Estimated by a model fitted to DFT

Within estimated HSE06, a Ge–Ca defect pair (Ge_Sc–Ca_Sc) in cubic Sc2O3 is found to have a binding energy (positive if they attract) (Ca_Sc(-1) + Ge_Sc(+1) → Ca_Sc–Ge_Sc(0)) of 0.46 eV.